None of the values below was calculated or measured; each is a machine-learned estimate of what the named method would yield. Some random noise has been added.

For a defect pair in monolayer MoTe2 with Be substituting for Te next to the Li adatom (remark: all defects neutral), surrogate HSE06 gives the defect-pair binding energy as about 1.7 eV.
The segregation energy (best interface site versus semiconductor bulk, negative values favour pile-up) obtained with surrogate r2SCAN for the Nb (bcc)/Si(001) interface with one F atom in an interstitial position (remark: an idealized interface) is about -1.4 eV.
The surrogate r2SCAN value of the interface segregation energy (lowest-energy interface site minus semiconductor bulk site) for substitutional P at the interface between ZrRh3 and Ge(110) (remark: an idealized interface) is -1.5 eV.
Here the work of separation after relaxation for the CuPd(110)-on-rutile-type GeO2(110) interface carrying F at an areal density of 13.1 nm^-2 (remark: not checked against measurements) is given by surrogate r2SCAN as about 1.03 J/m2.
Going by surrogate HSE06, the pair binding energy (energy of the isolated neutral defects minus that of the neutral pair) for the nearest-neighbour configuration of one B atom in an interstitial position and As on the Se sublattice in ZnSe should be 3.08 eV.
System: vanadium at a site normally held by Zr and the Cu-on-Zr substitution on neighbouring sites in ZrO2 (P21/c); functional: surrogate HSE06; defect-pair binding energy (all species neutral, positive for attraction): about 4.22 eV.
Surrogate HSE06 puts the pair binding energy for SiGe, ordered as zinc blende (the real alloy is random) with the Pd interstitial sitting right next to a single Mn atom replacing Ge (remark: all defects neutral) at 1.8 eV.
System: interstitial Zr at the interface of PtIn2 (relaxed from COD 9009697) on Si(001) (remark: an idealized interface); functional: surrogate r2SCAN; interface segregation energy: about -2.4 eV.
The relaxed work of separation (cost per unit area of detaching the film, with the impurity on the more favourable face) obtained with surrogate r2SCAN for CuAu(101)/B-ended aluminium diboride-type NbB2(0001) with 1/2 ML of N between film and substrate (remark: not checked against measurements) is 0.3 J/m².
